1. amorphous 60.1SiO2·15.4Y2O3·13.3Al2O3·11.2La2O3: ML-r²SCAN (remark: a learned potential made the glass) estimated E_g including tail states 4.52 eV
2. amorphous Ge26Se74: ML-HSE (remark: a learned potential made the glass) estimated band gap (tail states excluded) 2.39 eV
3. a-Ga5As12Sb36Se47: ML-HSE (remark: a learned potential made the glass) estimated band gap (tail states excluded) 1.68 eV
4. amorphous 60.5MgO·16.3Al2O3·23.3SiO2: ML-r²SCAN (remark: a learned potential made the glass) estimated E_g including tail states 3.93 eV
5. amorphous As23Ge13Te45H19: ML-HSE (remark: a learned potential made the glass) estimated band gap (tail states excluded) 1.56 eV
6. a-Ge0.5Sr0.4Sc0.1O0.909N0.428: ML-HSE (remark: a learned potential made the glass) estimated E_g including tail states 3.55 eV
7. amorphous 75MgO·18.1La2O3·6.9Ga2O3: ML-HSE (remark: a learned potential made the glass) estimated E_g including tail states 4.60 eV
8. amorphous Si74Mg26 oxynitride with 14% N: ML-HSE (remark: a learned potential made the glass) estimated E_g including tail states 4.73 eV
9. amorphous 89.8SiO2·7Ta2O5·3.2TiO2: ML-r²SCAN (remark: a learned potential made the glass) estimated E_g including tail states 4.24 eV
10. amorphous 61.1GeO2·27.1Y2O3·11.8Al2O3: ML-r²SCAN (remark: a learned potential made the glass) estimated E_g including tail states 3.96 eV
11. a-Ge18Sb15Se67: ML-r²SCAN+D3 (remark: a learned potential made the glass) estimated band gap (tail states excluded) 1.68 eV
12. amorphous As27Sb16S57: ML-HSE (remark: a learned potential made the glass) estimated band gap (tail states excluded) 2.45 eV
13. amorphous 49.2Al2O3·43.8SiO2·7Ta2O5: ML-HSE (remark: a learned potential made the glass) estimated E_g including tail states 5.29 eV
14. a-Ge29Te13S58: ML-HSE (remark: a learned potential made the glass) estimated band gap (tail states excluded) 2.50 eV
15. a-Al0.58Si0.42O0.946N0.509: ML-r²SCAN (remark: a learned potential made the glass) estimated E_g including tail states 3.37 eV
16. a-Ge13Si19Se68: ML-r²SCAN+D3 (remark: a learned potential made the glass) estimated band gap (tail states excluded) 1.97 eV